Surrogate-model predictions

ML-estimated r2SCAN+rVV10 gives the Cmcm CaAg(001)/Pna21 BiInO3(100) interface (remark: this method failed a lab check: work of separation) a W_sep of 2.1 J/m².

ML-estimated r2SCAN+rVV10 gives Cc Cu2SiS3(010) on P4/nmm LaOF(100) a W_sep of 0.6 J/m².

ML-estimated r2SCAN+rVV10 predicts that the I4/mmm SnF4(001)/P-4m2 InGaAs2(001) [zincblende (100)] interface has a W_sep of 0.6 J/m².

ML-estimated r2SCAN+rVV10 gives the Cmcm CrB(010)/Pnnm CaCl2(100) interface (remark: this method failed a lab check: work of separation) a W_sep of 0.7 J/m².

ML-estimated r2SCAN+rVV10 predicts that the Im-3m Fe(100)/P4/mmm TiAlN2(001) [rock salt (100)] interface has a W_sep of 5 J/m².

ML-estimated r2SCAN+rVV10 gives the I4/mmm ZrH2(101)/F-43m ZnTe(110) interface (remark: this method failed a lab check: work of separation) a W_sep of 0.9 J/m².

ML-estimated r2SCAN+rVV10 predicts that Pm-3n Nb3Sn(110) on Fm-3m RbI(110) (remark: this method failed a lab check: work of separation) has a W_sep of 0.8 J/m².

ML-estimated r2SCAN+rVV10 gives the F-43m NiMnSb(100)/Fm-3m CaS(100) interface (remark: this method failed a lab check: work of separation) a W_sep of 1.6 J/m².

ML-estimated r2SCAN+rVV10 gives the P42/n Nb3Si(100)/Fm-3m LuS(100) interface a W_sep of 2.4 J/m².

ML-estimated r2SCAN+rVV10 predicts that the Fm-3m YP(100)/Pm-3m LaPb3(100) interface has a W_sep of 1 J/m².

ML-estimated r2SCAN+rVV10 predicts that the Cmcm Hf3AlN(021)/Fm-3m HoAs(100) interface has a W_sep of 2.1 J/m².

ML-estimated r2SCAN+rVV10 gives the P63/mmc Sr(0001)/Pa-3 PdAs2(111) interface a W_sep of 2.6 J/m².

ML-estimated r2SCAN+rVV10 predicts that the P4/nmm Ta2Se(001)/R-3c Ba3W2O9(11-20) interface (remark: this method failed a lab check: work of separation) has a W_sep of 0.3 J/m².

ML-estimated r2SCAN+rVV10 predicts that Fm-3m TaN(100) on Pnma Ca2Sn(100) (remark: this method failed a lab check: work of separation) has a W_sep of 1 J/m².

ML-estimated r2SCAN+rVV10 predicts that the Fm-3m LaS(100)/Pnma NiSi(011) interface has a W_sep of 1.9 J/m².

ML-estimated r2SCAN+rVV10 predicts that P3112 V6C5(0001) on I4/mcm Nb5Si3(110) has a W_sep of 5.3 J/m².

ML-estimated r2SCAN+rVV10 gives the R-3m Sb(0001)/P-6m2 TaN(10-11) interface a W_sep of 2.6 J/m².

ML-estimated r2SCAN+rVV10 gives Cmcm CaAg(010) on Fm-3m Ir(100) a W_sep of 3.2 J/m².

ML-estimated r2SCAN+rVV10 gives the C2/c Cu6Sn5(001)/Immm Rb2PtS2(001) interface (remark: this method failed a lab check: work of separation) a W_sep of 0.4 J/m².

ML-estimated r2SCAN+rVV10 predicts that Fm-3m Rb2O(110) on P63/mmc WS2(0001) has a W_sep of 0.5 J/m².

ML-estimated r2SCAN+rVV10 predicts that the P63/mcm Ti5Si3(10-10)/Pnma GdAlO3(001) interface (remark: this method failed a lab check: work of separation) has a W_sep of 2.6 J/m².

ML-estimated r2SCAN+rVV10 gives the Fd-3m MgCu2(100)/Pnma Ni2Si(001) interface a W_sep of 3.3 J/m².

ML-estimated r2SCAN+rVV10 gives Fd-3m NdMg2(111) on F-43m GaN(111)A (remark: this method failed a lab check: work of separation) a W_sep of 3.4 J/m².

ML-estimated r2SCAN+rVV10 predicts that the Cmcm Zr3AlN(001)/P63/mmc Ho(10-11) interface has a W_sep of 2.7 J/m².